Surrogate-model predictions

{"formula": "film of L12 NbIr3(110) on rhombohedral Ni3Se2(10-11)", "xc": "estimated r²SCAN+rVV10", "work of separation [J/m2]": 2.8}
{"formula": "I41/amd YSi2(001) on Cmcm ScGe(010)", "xc": "estimated r²SCAN+rVV10", "work of separation [J/m2]": 2.22}